ML estimates.

- rhenium cobalt germanide Re9CoGe4 (No. 23), (100) slab: ML-r²SCAN work function Φ 4.73 eV
- Sc-Ru-Sn compound ScRuSn (No. 129), (101) slab: ML-r²SCAN work function Φ 3.86 eV